Estimated by a model fitted to DFT

{"formula": "orthorhombic YF3", "case": "migration of the palladium interstitial, charge state 0", "xc": "estimated DFT (r2SCAN)", "migration barrier [eV]": 0.66}
{"formula": "hexagonal La2O3", "sg": "P-3m1", "case": "Ga on La's site next to In on La's site", "xc": "ML-estimated hybrid DFT (HSE06)", "remark": "shallow levels aren't counted", "trap level Et − Ev (0/−2) [eV]": 4.38}
{"formula": "zinc-blende ZnS", "case": "migration of the tantalum interstitial, charge state +1", "xc": "ML-estimated DFT (r2SCAN)", "migration barrier [eV]": 1.2}
{"formula": "2H-WS2", "sg": "P63/mmc", "case": "Be on W's site next to F on S's site", "xc": "surrogate hybrid DFT (HSE06)", "binding energy for n-type limit, EF = Ec (> 0 is attractive) [eV]": 1.34}
{"formula": "wurtzite AlN", "sg": "P63mc", "case": "boron–manganese complex (BAl–MnAl)", "xc": "ML-estimated hybrid DFT (HSE06)", "remark": "shallow levels aren't counted", "trap level Et − Ev (+1/0) [eV]": 1.39}
{"formula": "monoclinic ZrO2", "sg": "P21/c", "case": "cadmium–beryllium complex (Cd(Zr)–Be(i))", "xc": "surrogate hybrid DFT (HSE06)", "remark": "shallow levels aren't counted", "trap level Et − Ev (0/−2) [eV]": 4.79}
{"formula": "ZnSe", "sg": "F-43m", "case": "Lu migration by the interstitial mechanism, zinc-blende, charge +1", "xc": "estimated DFT (r2SCAN)", "migration barrier [eV]": 1.21}
{"formula": "2H-MoS2", "sg": "P63/mmc", "case": "carbon–lithium complex (CS–LiMo)", "xc": "estimated hybrid DFT (HSE06)", "binding energy for C(S)^{×} + Li(Mo)^{×} → (C(S)-Li(Mo))^{×} (> 0 is attractive) [eV]": 1.79}
{"formula": "diamond (C)", "case": "substitutional potassium paired with substitutional vanadium", "xc": "surrogate hybrid DFT (HSE06)", "remark": "shallow levels aren't counted", "trap level Et − Ev (−1/−2) [eV]": 3.66}
{"formula": "zinc-blende GaSb", "case": "V(Ga)-mediated Si(Ga) diffusion, charge state +2", "xc": "ML-estimated DFT (r2SCAN)", "migration barrier [eV]": 1.88}
{"formula": "zinc-blende ZnTe", "case": "migration of the hafnium interstitial, charge state +2", "xc": "ML-predicted DFT (r2SCAN)", "migration barrier [eV]": 1.22}
{"formula": "CuAu-I ordered InGaAs2", "case": "lithium–manganese complex (LiGa–MnGa), ordered alloy phase", "xc": "estimated hybrid DFT (HSE06)", "remark": "shallow levels aren't counted", "trap depth Ec − Et (−1/−2) [eV]": 0.3}
{"formula": "bixbyite In2O3", "case": "migration of the hydrogen interstitial, charge state +1", "xc": "estimated DFT (r2SCAN)", "migration barrier [eV]": 0.98}
{"formula": "diamond cubic Si", "case": "aluminum–zinc complex (AlSi–ZnSi)", "xc": "ML-estimated hybrid DFT (HSE06)", "binding energy for neutral defects (> 0 is attractive) [eV]": 1.17}
{"formula": "rock-salt MgO", "case": "migration of the nitrogen interstitial, charge state +3", "xc": "estimated DFT (r2SCAN)", "migration barrier [eV]": 1.25}
{"formula": "wurtzite GaN", "case": "migration of the silver interstitial, charge state +2", "xc": "surrogate DFT (r2SCAN)", "migration barrier [eV]": 0.91}
{"formula": "fcc Al", "case": "V(Al)-mediated As(Al) diffusion", "xc": "ML-estimated DFT (r2SCAN)", "migration barrier [eV]": 0.87}
{"formula": "β-Ga2O3", "case": "migration of the tungsten interstitial, charge state +3", "xc": "ML-predicted DFT (r2SCAN)", "migration barrier [eV]": 1.39}
{"formula": "2H-WSe2", "case": "carbon–silicon complex (CSe–SiW)", "xc": "ML-estimated hybrid DFT (HSE06)", "binding energy for p-type limit, EF = Ev (> 0 is attractive) [eV]": 0.31}
{"formula": "bixbyite Sc2O3", "case": "migration of the molybdenum interstitial, charge state 0", "xc": "ML-hybrid DFT (HSE06)", "migration barrier [eV]": 1.79}
{"formula": "monoclinic HfO2", "case": "tantalum–lithium complex (Ta(Hf)–Li(i))", "xc": "ML-hybrid DFT (HSE06)", "binding energy for Ta(Hf)^{×} + Li(i)^{•} → (Ta(Hf)-Li(i))^{•} (> 0 is attractive) [eV]": 0.18}
{"formula": "rhombohedral LaAlO3", "sg": "R-3c", "case": "Be on Al's site next to Sc on Al's site", "xc": "surrogate hybrid DFT (HSE06)", "binding energy for EF = Ev + Eg/2 (> 0 is attractive) [eV]": 0.11}
{"formula": "α-Al2O3", "sg": "R-3c", "case": "germanium–lithium complex (Ge(Al)–Li(i))", "xc": "ML-hybrid DFT (HSE06)", "remark": "shallow levels aren't counted", "trap depth Ec − Et (+2/0) [eV]": 3.13}
{"formula": "zircon-type HfSiO4", "case": "migration of the iron interstitial, charge state +2", "xc": "ML-estimated DFT (r2SCAN)", "migration barrier [eV]": 0.59}
{"formula": "InGaZnO4", "sg": "P2/m", "case": "arsenic–vacancy complex (AsIn–VO), ordered alloy phase", "xc": "ML-hybrid DFT (HSE06)", "binding energy for As(In)^{••} + V(O)^{••} → (As(In)-V(O))^{••••} (> 0 is attractive) [eV]": -0.79}
{"formula": "α-quartz SiO2", "case": "zinc–oxygen complex (Zn(Si)–O(i))", "xc": "ML-hybrid DFT (HSE06)", "remark": "shallow levels aren't counted", "trap depth Ec − Et (+2/+1) [eV]": 7.61}
{"formula": "zinc-blende SiGe", "sg": "F-43m", "case": "boron–potassium complex (B(Ge)–K(i)), ordered alloy phase", "xc": "surrogate hybrid DFT (HSE06)", "binding energy for B(Ge)′ + K(i)^{•} → (B(Ge)-K(i))^{×} (> 0 is attractive) [eV]": 0.32}
{"formula": "zinc-blende GaP", "sg": "F-43m", "case": "titanium at the gallium position paired with vanadium at an interstitial site", "xc": "ML-hybrid DFT (HSE06)", "binding energy for Ti(Ga)^{×} + vanadium(i)^{•} → (Ti(Ga)-vanadium(i))^{•} (> 0 is attractive) [eV]": 0.56}
{"formula": "zinc-blende AlAs", "sg": "F-43m", "case": "carbon–chromium complex (C(i)–Cr(i))", "xc": "ML-hybrid DFT (HSE06)", "remark": "shallow levels aren't counted", "trap level Et − Ev (+1/0) [eV]": 0.79}
{"formula": "sinoite (Si2N2O)", "case": "scandium–hydrogen complex (Sc(Si)–H(i))", "xc": "ML-hybrid DFT (HSE06)", "binding energy for Sc(Si)^{×} + H(i)^{•} → (Sc(Si)-H(i))^{•} (> 0 is attractive) [eV]": 0.85}
{"formula": "alpha-SnO", "sg": "P4/nmm", "case": "yttrium–zinc complex (YSn–ZnSn)", "xc": "estimated hybrid DFT (HSE06)", "binding energy for Y(Sn)^{•} + Zn(Sn)′ → (Y(Sn)-Zn(Sn))^{×} (> 0 is attractive) [eV]": 0.39}
{"formula": "zinc-blende CdTe", "case": "migration of the molybdenum interstitial, charge state +1", "xc": "ML-predicted hybrid DFT (HSE06)", "migration barrier [eV]": 0.78}